# A fitted model's guesses for real and hypothetical materials

Within ML-r2SCAN, amorphous W₅₇Nb₄₃ (at.%) (remark: a learned potential made the glass) is found to have a mass density of 14.0 g cm⁻³.